Approximate values: calculated results with some random noise added.

Estimated ΔEv (β-Ga2O3 relative to β-Al1.25In0.5Ga0.25O3) for a β-Ga2O3/β-Al1.25In0.5Ga0.25O3 heterostructure (substrate: β-Al0.5Ga1.5O3(010)) (remark: this method failed a lab check: barrier for holes) (approximate dielectric-dependent hybrid + SOC): about 0.15 eV.
If you need the ΔEv (MgS0.5625Se0.1875Te0.25 relative to Hg0.6875Mg0.3125S) for a MgS0.5625Se0.1875Te0.25/HgxMg1−xS (x = 0.6875) heterostructure (substrate: InP(001)), approximate HSE06 + SOC gives about 0.0 eV.
In approximate HSE06 + SOC, the ΔEv (GaAs relative to Al0.5625Ga0.4375P0.6875Sb0.3125) associated with a GaAs/Al0.5625Ga0.4375P0.6875Sb0.3125 heterostructure (substrate: GaAs(001)) is 0.1 eV.
Estimated ΔEv (AlP0.6875Sb0.3125 relative to GaAs0.75P0.25) for an AlP1−xSbx (x = 0.3125)/GaAs1−xPx (x = 0.25) heterostructure (substrate: GaAs(001)) (approximate HSE06 + SOC): -0.05 eV.
For an AlAs1−xSbx (x = 0.4375)/InxGa1−xSb (x = 0.0625) heterostructure (substrate: InP0.9375Sb0.0625(001)), we find the approximate HSE06 + SOC ΔEv (AlAs0.5625Sb0.4375 relative to In0.0625Ga0.9375Sb) to be about -1.1 eV.
The predicted ΔEv (GaAs0.1875Sb0.8125 relative to In0.6875Ga0.3125As) for a GaAs1−xSbx (x = 0.8125)/InxGa1−xAs (x = 0.6875) heterostructure (substrate: InP(001)), using approximate HSE06 + SOC, is about 0.5 eV.
